crystal	method	remark	result
amorphous Hf45Mg39Zr16 oxynitride with 35% N	ML-r2SCAN with HSE06's shift	a learned potential made the glass; this method failed a lab check	estimated optical band gap (Tauc) 3.61 eV
interface of In0.0625Al0.25Ga0.6875As with AlP (substrate: GaAs0.5P0.5(001))	ML-HSE06+SOC	this method failed a lab check	E_v(In0.0625Al0.25Ga0.6875As) - E_v(AlP) 1.05 eV